# A fitted model's guesses

We ran ML-r²SCAN on BaSr4La4O11 [Cc, #9] and found that its largest shear component of the piezoelectric strain tensor is 5.0 pC/N.